formula; space group; functional; remark; result
monoclinic Sc11Mn18Si14Sn18; C2/m; ML-r2SCAN, quasi-harmonic to first order; -; r2SCAN-calculated average linear thermal expansivity at T = 300 K 14 ppm/°C
tetragonal Cr4AsTe3(110) surface; I4/mmm; an ML model of the study of adsorption in HSE06 (starting from r2SCAN's structures); -; E_ads of H2O (HSE06) -0.5 eV
Ba2Np4Pb2SO13; P-1; ML-r2SCAN+rVV10; without LO-TO splitting; highest-frequency Γ mode without LO–TO splitting 712 cm^-1
amorphous 63.4HfO2–27.3ZrO2–9.3Ta2O5 (mol%); -; ML-r2SCAN with HSE06's shift; "a learned potential made the glass; this method failed a lab check"; predicted Tauc band gap 5.0 eV